Estimates from a network trained on simulations for materials that may not exist (not calculations).

When a β-AlₓIn₁₋ₓGaO₃ (x = 0.75)/β-(AlₓGa₁₋ₓ)₂O₃ (x = 0.75) heterostructure (substrate: β-Al₀.₇₅Ga₁.₂₅O₃(010)) is calculated with an ML model of a dielectric-dependent hybrid + SOC (remark: this method failed a lab check), the Ev(first layer) - Ev(second layer) is 0.18 eV.

When cubic Al₈As₁₂Ir₇Rh₇ [Im3̄m] is calculated with ML-DFT (r2SCAN), the bulk resistivity at room temperature is 76 micro-ohm cm.